Approximate values from a learned model for materials that may not exist (not calculations).

1. a-Al–Sr–Mg–Zr–O (20.1 at.% Al, 13.1 at.% Sr, 7.9 at.% Mg, 2.6 at.% Zr and 56.3 at.% O): ML-r²SCAN+rVV10 (remark: a learned potential made the glass) energy of formation -3.2 eV/atom
2. ordered SnTe0.5Se1.5 (R-3m), (02-21) facet: ML-r²SCAN+rVV10 surface energy σ 0.3 J/m²